Q: What does ML-r2SCAN meta-GGA give for a neutral vacancy on the Sc sublattice (V_Sc) in Sc₅Sn₂Te₈ (Immm) (scandium chemical potential at its upper limit)?
A: The formation energy is 1.73 eV.